Estimated by a model fitted to DFT

- film of rhombohedral MgPdF6(01-12) on orthorhombic Gd3GaO6(110): ML-r2SCAN+rVV10 work of separation 2.73 J/m²
- film of inverse perovskite Ti3InN(100) on cubic LaTe(100): ML-r2SCAN+rVV10 work of separation 1.31 J/m²